Estimates, from a fitted model

# ML-estimated average atomic volume [Å³]; ML-estimated total thermal conductivity [W/(m K)]
Li3Mg2TaN4 | 10.44, 4.94
Sr₄Ca₁₅Ta₂Bi₂O₂₇ | 14.68, 1.45
WH₄ClNO₆ | 11.80, 1.24
Li₅SeC₆F₃ | 12.06, 2.89
AgH₄NO₄ | 10.14, 0.82
AsBCaO₅ | 11.41, 3.60
KHCS3 | 21.6, 1.23
HoGaFe₂ | 16.34, 7.3
KHCOF4 | 12.97, 1.01
As₈H₇BrTe₂Ru [P1̄, No. 2] | 19.02, 1.66
ScSI₇ | 41.0, 0.79
GdVW₂O₈ | 12.48, 2.68
LaBi₂I₀.₉₅Cl₀.₀₅Te₄ | 35.1, 0.61
KSr₂ClO₆ | 14.96, 1.16
PHS | 19.23, 4.33
CaMgGe₂O₆ | 11.73, 5.4